Machine-learning estimates, not calculations

| compound | symmetry | system | theory | remark | result |
|---|---|---|---|---|---|
| 4H-SiC | - | first-neighbour pair formed by one Bi atom in place of a host C atom and substitutional P on the Si site | ML-predicted HSE06 | shallow levels aren't counted | location of ε(+2/0) above the valence band edge 1.89 eV |
| monoclinic ZrO2 | P21/c | Sc on Zr's site next to interstitial C | surrogate HSE06 | - | binding energy of the complex formed via Sc_Zr(-1) + C_i(-2) → Sc_Zr–C_i(-3) -0.24 eV |
| zinc-blende BAs | - | nearest-neighbor pair of a Na interstitial and an Ag_B substitution | ML-predicted HSE06 | shallow levels aren't counted | location of ε(+1/0) above the valence band edge 0.29 eV |
| diamond cubic Si | Fd-3m | extra, interstitial Cu atom paired with an extra, interstitial Li atom | estimated HSE06 | - | binding energy (positive if they attract) (Cu_i(0) + Li_i(+1) + e⁻ → Cu_i–Li_i(0)) 0.41 eV |